- Si0.96875Ge0.03125/Cd0.5Mg0.5S, strained to Si0.5Ge0.5 (001): ML-HSE06 + SOC (remark: this method failed a lab check) hole barrier from the first layer into the second 1.67 eV
- GaAs0.5Sb0.5/InP, strained to InAs0.875P0.125 (001): ML-HSE06 + SOC (remark: this method failed a lab check) hole barrier from the first layer into the second 0.72 eV
- In0.25Ga0.75As0.3125P0.6875/In0.125Ga0.875P, strained to In0.125Ga0.875P (110): ML-HSE06 + SOC (remark: this method failed a lab check) hole barrier from the first layer into the second 0.36 eV
- GaAs/In0.3125Ga0.6875As0.4375P0.5625, strained to GaAs (110): ML-HSE06 + SOC (remark: this method failed a lab check) hole barrier from the first layer into the second 0.20 eV
- AlP/Si0.5625Ge0.4375 on AlAs(001): ML-HSE06 + SOC (remark: this method failed a lab check) hole barrier from the first layer into the second -1.07 eV
- AlAs0.375Sb0.625/GaAs0.0625Sb0.9375 on InAs(001): ML-HSE06 + SOC (remark: this method failed a lab check) hole barrier from the first layer into the second -0.56 eV
- ZnS0.1875Se0.4375Te0.375/In0.625Al0.375P, strained to Ge (001): ML-HSE06 + SOC (remark: this method failed a lab check) hole barrier from the first layer into the second 0.27 eV
- Al0.1875Ga0.8125As0.375Sb0.625/In0.6875Ga0.3125As0.4375Sb0.5625 on InP(001): ML-HSE06 + SOC (remark: this method failed a lab check) hole barrier from the first layer into the second -0.26 eV
- Ge/In0.0625Al0.875Ga0.0625As0.8125Sb0.1875, strained to In0.5625Al0.4375P (001): ML-HSE06 + SOC (remark: this method failed a lab check) hole barrier from the first layer into the second 0.79 eV
- InAs/Al0.625Ga0.375P0.3125Sb0.6875 on GaP0.1875Sb0.8125(001): ML-HSE06 + SOC (remark: this method failed a lab check) hole barrier from the first layer into the second -0.14 eV
- In0.5Ga0.5As/GaAs, strained to GaAs (001): ML-HSE06 + SOC (remark: this method failed a lab check) hole barrier from the first layer into the second 0.19 eV
- GaP0.9375Sb0.0625/AlP on GaP(001): ML-HSE06 + SOC (remark: this method failed a lab check) hole barrier from the first layer into the second 0.88 eV